These calculated values have been blurred a little, so none is exact.

Applied to the GaSb0.4375As0.5625/Zn0.6875Cd0.3125Se0.5625Te0.4375 heterojunction on GaAs0.5625Sb0.4375(110) (remark: this method failed a lab check: barrier for electrons), approximate HSE06 + SOC gives the electron barrier from the first layer into the second as 0.1 eV.
For the GaSb/AlSb0.8125As0.1875 heterojunction on GaSb(001), the approximate HSE06 + SOC electron barrier from the first layer into the second is 0.39 eV.
We consider the InAs/InP0.3125As0.6875 heterojunction on InAs0.6875P0.3125(001), for which the approximate HSE06 + SOC electron barrier from the first layer into the second is about 0.4 eV.
Result for the Ga0.0625In0.9375Sb/Mg0.25Cd0.75Te heterojunction on InSb(110) (remark: a layer has next to no gap; this method failed a lab check: barrier for electrons), approximate HSE06 + SOC level, electron barrier from the first layer into the second: about 0.9 eV.
Approximate HSE06 + SOC puts the electron barrier from the first layer into the second for the MgTe0.8125Se0.1875/In0.125Al0.8125Ga0.0625Sb heterojunction on MgSe0.1875Te0.8125(110) (remark: this method failed a lab check: barrier for electrons) at -0.4 eV.
Approximate HSE06 + SOC puts the electron barrier from the first layer into the second for the ZnTe0.9375Se0.0625/CdTe0.25S0.75 heterojunction on ZnTe(001) at -0.9 eV.
Going by approximate HSE06 + SOC, the electron barrier from the first layer into the second for the In0.625Ga0.375As0.1875P0.8125/In0.875Al0.125As0.0625P0.9375 heterojunction on InP(001) should be -0.2 eV.
Our approximate HSE06 + SOC estimate of the electron barrier from the first layer into the second for the AlSb0.8125As0.1875/Ga0.625Al0.375Sb heterojunction on In0.125Ga0.875Sb(001) is about 0.09 eV.
With exchange and correlation described by approximate HSE06 + SOC, the electron barrier from the first layer into the second for GaSb/Al0.125Ga0.875Sb on GaSb(110) is -0.1 eV.
Estimated electron barrier from the first layer into the second for the In0.375Ga0.625As0.625P0.375/GaAs heterojunction on GaAs(001) (approximate HSE06 + SOC): 0.14 eV.
Our approximate HSE06 + SOC estimate of the electron barrier from the first layer into the second for the Hg0.1875Mg0.8125Se0.9375Te0.0625/CdTe0.5S0.5 heterojunction on GaSb(110) is -0.32 eV.
Question: For AlAs0.75Sb0.25/Al0.0625Ga0.9375As0.6875Sb0.3125 on InP(110), what is the electron barrier from the first layer into the second in approximate HSE06 + SOC? Answer: about -0.5 eV.
When the ZnS/Mg0.75Zn0.25S heterojunction on Zn0.6875Mg0.3125S(001) is treated with approximate HSE06 + SOC, the electron barrier from the first layer into the second is 0.05 eV.
The predicted electron barrier from the first layer into the second for AlP/AlAs0.3125P0.6875 on AlAs0.3125P0.6875(001), using approximate HSE06 + SOC, is 0.1 eV.
